However they are worded, all statements below give machine-learned estimates of the named method's results, not calculations or measurements. Some random noise has been added.

We report the ML-r2SCAN interface segregation energy for an interface between ZrC and Si(111) containing interstitial Pt (remark: an idealized interface) as -1.6 eV.
Applied to the Zr interstitial sitting between the Al film and the SiGe(110) surface (remark: an idealized interface), ML-r2SCAN gives the segregation energy per atom (most stable interface position minus a position inside the semiconductor) as -1.7 eV.
Estimated segregation energy (final minus initial energy as the dopant leaves the semiconductor interior for the best interface site) for the YGe/Si(110) interface with Pt at an interstitial site (remark: an idealized interface) (ML-r2SCAN): about -3.2 eV.
The ML-r2SCAN result for the interface segregation energy of N at an interstitial site at the interface of V3Rh on SiGe(001) (remark: an idealized interface) is -1.8 eV.
Applied to an extra Hf atom between lattice sites in the interfacial region of amorphous AlO1.29N0.14/Si(001) (remark: an idealized interface; a learned potential made the glass), ML-r2SCAN gives the best-site segregation energy as about -0.6 eV.
The best-site segregation energy for interstitial Cr at the plane of contact between RhSi and SiGe(110) (remark: an idealized interface), according to ML-r2SCAN, is about -1.72 eV.
The ML-r2SCAN data give the segregation energy (final minus initial energy as the dopant leaves the semiconductor interior for the best interface site) for ZrGa (relaxed from COD 1522708) on Si(110) with the Fe interstitial at the interface (remark: an idealized interface) as -2.1 eV.
Density functional theory with ML-r2SCAN puts the solute segregation energy (energy with the dopant at its preferred interface site less that with it in the semiconductor) for Fe at an interstitial site at the interface of Si(111) with an overlayer of Nb3Ir (relaxed from COD 4124664) (remark: an idealized interface) at -1.92 eV.
[ML-r2SCAN] The bulk-to-interface segregation energy for the Pt_i defect at the interface that Si(111) forms with Os (remark: an idealized interface) is -1.7 eV.
[ML-r2SCAN] The bulk-to-interface transfer energy (dopant energy at the best interface site minus that in the semiconductor) for substitutional Te at the buried interface of Co-covered SiGe(110) (remark: an idealized interface) is about -1.69 eV.
Entry for P substituting for Si at an interface site in the Er5Si3/Si(001) stack (remark: an idealized interface): ML-r2SCAN segregation energy (dopant energy at the best interface site minus that inside the semiconductor) = -1.8 eV.
In the ML-r2SCAN description of amorphous Y0.8Al0.2O1.5 on Si(001) with N on a host lattice site at the interface (remark: an idealized interface; a learned potential made the glass), the minimum segregation energy (interface minus semiconductor interior, at the most favourable site) is -3.0 eV.
Within ML-r2SCAN, the segregation energy (dopant energy at the best interface site minus that inside the semiconductor) for the Zr_i defect at the interface between Ni5Ga3 and Si(001) (remark: an idealized interface) comes to about -2.14 eV.
With exchange and correlation described by ML-r2SCAN, the interface segregation energy (referenced to the dopant inside the semiconductor, negative if the best interface site attracts it) for the YGa6/SiGe(001) heterointerface hosting P on the Si sublattice (remark: an idealized interface) is about -0.33 eV.
According to ML-r2SCAN, the minimum segregation energy (interface minus semiconductor interior, at the most favourable site) for the LaPb3 (relaxed from COD 1538830)/Ge(001) interface with a single Cl interstitial (remark: an idealized interface) equals about -4.4 eV.
For the segregation energy (energy change on moving the dopant from inside the semiconductor to its most stable interface site) for substitutional P on the Si site sitting between the PdGa film and the Si(001) surface (remark: an idealized interface), the ML-r2SCAN value is about -0.3 eV.
Turning to one Co atom in an interstitial position at the interface of Si(110) with an overlayer of YPt2 (remark: an idealized interface), the ML-r2SCAN interface segregation energy (referenced to the dopant inside the semiconductor, negative if the best interface site attracts it) amounts to -1.7 eV.
